# Predictions of a model fitted to DFT for materials that may not exist (not calculations)

With ML-r²SCAN+rVV10 with HSE06 band edges, we obtain for the Y2C(0001)/AlTaO4(010) interface (remark: this method failed a lab check) an n-SBH of 0.39 eV.
Calculations on KAlSiS4 (I-4) with ML-hybrid DFT (HSE06) yield a predicted VBM–CBM gap of 4.71 eV.
Calculations on monoclinic Ba3Bi4Sn3 (Cm) with ML-DFT (r2SCAN) yield a ħω_p of 1.63 eV.
Calculations on substitutional barium on the oxygen site (BaO) in cubic spinel zinc silicate with ML-r²SCAN with HSE06 band edges (remark: further charges may be stable) yield an E(1+/0) - E_VBM of 3.82 eV.